Estimates for ideal, clean interfaces

At the surrogate r2SCAN+rVV10 level, Fm-3m PbSe(100) on R-3m Sb2Te3(0001) shows a work of interfacial separation of 0.31 J m-2.

At the surrogate r2SCAN+rVV10 level, YMg(100) covered by CoSi2(111) shows a work of interfacial separation of 3.34 J m-2.

According to surrogate r2SCAN+rVV10, ZnCl2(010) covered by bcc W(110) (remark: this method failed a lab check: work of separation) has a work of interfacial separation of 1.39 J m-2.

According to surrogate r2SCAN+rVV10, KBr(100) covered by Rb2ZnCl4(001) has a work of interfacial separation of 0.23 J m-2.